Output of a DFT surrogate for materials that may not exist (not first-principles results)

Formula; Symmetry; Functional; Imaginary part of the interband dielectric function at 5 eV
Bi4 Pd15 Y1; P3̄m1, #164; ML-r²SCAN; 7.4
Ba8 In3 La4 Pd9; R3m, #160; ML-r²SCAN; 4.9